Surrogate-model predictions

## hafnon (HfSiO4), Sc on Si's site next to a vacancy of O
ML-predicted HSE06 results
binding energy (positive if they attract) (Sc_Si(-1) + v_O(+1) → Sc_Si–v_O(0)): 1.54 eV

## zircon (ZrSiO4), complex of indium at a zirconium site and the silicon vacancy
ML-HSE06 results
remark: shallow levels aren't counted
ε(-1/-2) − E_V: 2.53 eV